| formula | symmetry | case | theory | remark | result |
|---|---|---|---|---|---|
| (1 0 2)-oriented BaZnO2 surface | No. 62 | - | ML-r2SCAN+rVV10 | - | surface energy 0.99 J/m2 |
| GdYBAlO6 | No. 2 | - | ML-HSE06 | - | static permittivity 16.5 |
| InAlP (In fraction 0.9375)/AlAsSb (Sb fraction 0.375) heterostructure, strained to In0.375Ga0.625As (001) | - | - | ML-HSE06 + SOC | this method failed a lab check | electron barrier from the first layer into the second 0.43 eV |
| TaAu2 | No. 194 | Au interstitial migration, path: the easiest | ML-r2SCAN on a learned potential's paths | - | migration barrier 0.32 eV |
| TiS2/monolayer phosphorene contact | - | - | ML-r2SCAN+rVV10 | - | unrelaxed work of separation 0.31 J/m² |
| GeAs2 bilayer | - | - | ML-r2SCAN+rVV10 | this method failed a lab check | work of separation 0.319 J/m² |
| ZnO/Al0.5625Ga0.4375N on AlN(0001) | - | - | ML-HSE06 + SOC | this method failed a lab check | electron barrier from the first layer into the second 1.14 eV |
| (1 1 0)-oriented Na2AgAs surface | No. 67 | - | ML-r2SCAN+rVV10 | - | ionization energy 3.16 eV |
| film of Ir (111) on B-type pentoxide-type Nb2O5 (100) | - | - | ML-r2SCAN+rVV10 | this method failed a lab check | work of separation 1.16 J/m² |
| Zn5Ga12Ge5IrAu | No. 81 | - | ML-r²SCAN | - | estimated band gap 0.00 eV |
| film of TaPd3 on InAlP2 (001) | - | - | ML-r²SCAN | - | interface energy 0.49 J/m² |
| YGa4Fe8Bi3O24 | C2/c | - | ML-r2SCAN+U | - | shear modulus 65 GPa |
| Sc4AsTe3 | No. 166 | - | ML-r2SCAN+rVV10 | - | energy of formation -1.42 eV/atom |
| (0 1 0)-oriented La2NI2F surface | No. 72 | - | ML-r2SCAN+rVV10 | - | ionization energy 6.34 eV |
| hexagonal ThNi2 (10-10)/rhombohedral MgAl2Se4 (0001), fit 2 | - | - | ML-r2SCAN+rVV10 with HSE06 band edges | this method failed a lab check | electron barrier 0.42 eV |
| cubic NdTe (100)/monoclinic AlGa3N4 (010) [wurtzite (11-20)] | - | - | ML-r2SCAN+rVV10 with HSE06 band edges | this method failed a lab check; 4f levels left out | electron barrier 1.15 eV |
| (10-10)-oriented Ta3Sb4 surface | No. 176 | - | ML-r²SCAN | - | surface energy 0.79 J/m2 |
| ordered BeSe0.75S0.25 | No. 25 | neutral point defect Vac_S, S-rich regime | ML-r²SCAN | - | defect formation energy 5.29 eV |
| BaLi13Ca3P7 | No. 11 | - | ML-r²SCAN | - | hole mass 0.59 m_e |
| (0001)-oriented Bi2Sn3Se6 surface | No. 166 | - | ML-r2SCAN+rVV10 | - | ionization energy 5.49 eV |
| Y2ZnGa2 | No. 127 | - | ML-r²SCAN | - | plasma frequency 3.31 eV |
| (1 0 1)-oriented Ni2Ir2Cu surface | No. 12 | - | ML-r2SCAN+rVV10 | - | work function 5.19 eV |
| CuHfTaTe5 | No. 47 | - | ML-r2SCAN+rVV10 | - | shear modulus 20.5 GPa |
| a-SiO2/(In,Ti)Ox/a-HfO2 (In:Ti = 50:50 in the interlayer) | - | - | ML-r²SCAN | a learned potential made the glass; this method failed a lab check; the HfO2 is largely crystalline | threshold shift -0.092 V |